A fitted model's guesses.

compound; symmetry; theory; enthalpy of formation [eV per atom]
Co7Ni29Pt3W9; I4/mmm; ML-r2SCAN; -0.04
Li₅P₄; C2/m, monoclinic; ML-r2SCAN; -0.62
CdSnO3; C2/c; ML-r2SCAN; -1.60
TlAg₂GaS₄; I4̄, tetragonal; ML-r2SCAN; -0.42
Cu2CdSnS4; I-4; ML-r2SCAN+rVV10; -0.52
Ba₁₂AuTa₇N₃₂; P1, triclinic; ML-HSE06; -0.74
La₃Ga₂; I4/mmm, tetragonal; ML-r2SCAN; -0.50
Ba₂PbNpO₆; C2/m, monoclinic; ML-r2SCAN; -2.82